## RhAsSe (Pca21), temperature: 300 K
ML-r2SCAN meta-GGA results
isotopically pure lattice thermal conductivity: 22 W/(m K)

## MoIn2O3 (Pm), (001) surface plane
ML-r2SCAN meta-GGA results
surface energy: 0.3 J/m²

## SnZn2SiP4 (I-4), (101) surface plane
ML-r2SCAN+rVV10 results
surface energy: 1.1 J/m²

## PdBi2 on InAlAs2(001)
ML-r2SCAN meta-GGA results
interface energy: 0.7 J/m²